Q: What does ML-DFT (r2SCAN) give for AgAsO3 (space group R-3)?
A: The r2SCAN-calculated gap in the absence of spin-orbit effects is 1.02 eV.

Q: What does ML-DFT (r2SCAN) give for Mg2SnF5 (space group P4/nmm, No. 129)?
A: The r2SCAN-calculated gap in the absence of spin-orbit effects is 1.37 eV.

Q: What does ML-DFT (r2SCAN) give for Rb2SnSeS2 (space group C2/m, No. 12)?
A: The r2SCAN-calculated gap in the absence of spin-orbit effects is 2.42 eV.

Task: estimate the ML-DFT (r2SCAN) result for Ca6In2Ag2Se7S3 (space group Cc).
Answer: r2SCAN-calculated gap in the absence of spin-orbit effects 1.56 eV